Properties predicted by machine learning (not calculations).

According to ML-r2SCAN, Zr4PdGa (P4/mmm) has a compression modulus of 117 GPa. According to ML-r²SCAN+rVV10, Al(100) grown on tetragonal MoO2(100) (remark: this method failed a lab check) has a work of separation of 2.17 J m⁻².